Cu4InAlTiSe6 (Pmm2), neutral V_In, In-rich growth conditions; ML-r2SCAN+rVV10; formation energy 0.3 eV
In2Te3 (Fddd), neutral V_Te, Te-rich growth conditions; ML-r2SCAN+rVV10; formation energy 1.5 eV
Pd4Ba3As4 (Immm), neutral V_Ba, Ba-rich growth conditions; ML-r²SCAN; formation energy 4.1 eV
Ba3CaMgTe2As2 (Pmm2), neutral Te vacancy, Te-rich; ML-r2SCAN+rVV10; formation energy 4.4 eV
TiO2 (P6_222), neutral V_O, O-rich growth conditions; ML-r²SCAN; formation energy 5.3 eV
AlW2Ti2P3 (R-3m), neutral V_Al, Al-rich growth conditions; ML-r²SCAN; formation energy 0.7 eV
SnY2CaN (P4/mmm), neutral V_N, N-rich growth conditions; ML-r²SCAN; formation energy 4.2 eV
Ta3In2S6 (P-62m), neutral V_In, In-rich growth conditions; ML-r2SCAN+rVV10; formation energy 0.3 eV
Sr8TeS7 (F-43m), neutral Te vacancy, Te-rich; ML-r²SCAN; formation energy 4.3 eV
Sn2CdMgAs4 (I-4), neutral V_Mg, Mg-rich growth conditions; ML-r²SCAN; formation energy 3.4 eV
Al2Zn2PN5 (Cmc2_1), neutral V_Zn, Zn-rich growth conditions; ML-r2SCAN+rVV10; formation energy 4.7 eV
SnBaO3 (R-3), neutral V_Ba, Ba-rich growth conditions; ML-r²SCAN; formation energy 9.5 eV
SnIn4Sb2Se (I-42m), neutral V_Se, Se-rich growth conditions; ML-r²SCAN; formation energy 2.9 eV
BaTi(BO3)2 (R-3), neutral O vacancy, O-rich; ML-HSE06; formation energy 5.7 eV
Sn3NiNa2O8 (R-3m), neutral V_O, O-rich growth conditions; ML-r2SCAN+U; formation energy 4.4 eV
Ce3SbTe2 (C2/c), neutral V_Te, Te-rich growth conditions; ML-r2SCAN+rVV10; formation energy 4.7 eV
InNi2Zn (Fm-3m), neutral Ni vacancy, Ni-rich; ML-r²SCAN; formation energy 0.1 eV
ULi6O6 (R-3m), neutral V_O, O-rich growth conditions; ML-r²SCAN; formation energy 5.2 eV
Ga9Pd3Sr2 (C2/c), neutral V_Sr, Sr-rich growth conditions; ML-r²SCAN; formation energy 2.6 eV
SnRh2Mn2 (C2/c), neutral V_Sn, Sn-rich growth conditions; ML-r2SCAN+rVV10; formation energy 2.6 eV
SnGa3LaS7 (P2_1/c), neutral V_S, S-rich growth conditions; ML-r²SCAN; formation energy 2.3 eV
Ag4SeO4Te (P2_13), neutral V_Ag, Ag-rich growth conditions; ML-r²SCAN; formation energy 1.0 eV
SrSb2F12 (P-1), neutral V_Sb, Sb-rich growth conditions; ML-r2SCAN+rVV10; formation energy 14.8 eV
Sr10Au3I17 (P21/m), neutral I vacancy, I-rich; ML-r2SCAN+rVV10; formation energy 3.0 eV
CdNa2SiSeS3 (Cm), neutral V_Na, Na-rich growth conditions; ML-r²SCAN; formation energy 3.1 eV
Bi2MnZr4 (I4/mcm), neutral V_Bi, Bi-rich growth conditions; ML-r²SCAN; formation energy 3.3 eV
Al2Ni3 (P-1), neutral V_Al, Al-rich growth conditions; ML-r²SCAN; formation energy 2.5 eV
SrMoCoP2 (Cmmm), neutral Mo vacancy, Mo-rich; ML-r²SCAN; formation energy 1.7 eV
MgSrGe (Pnma), neutral V_Ge, Ge-rich growth conditions; ML-r²SCAN; formation energy 3.0 eV
Ni4Ir4Mn4GeSi3 (P4mm), neutral V_Ir, Ir-rich growth conditions; ML-r²SCAN; formation energy 0.5 eV
Mo3Na2O10 (C2/c), neutral V_O, O-rich growth conditions; ML-r²SCAN; formation energy 3.5 eV
Bi7O5F11 (C2), neutral V_F, F-rich growth conditions; ML-r²SCAN; formation energy 4.6 eV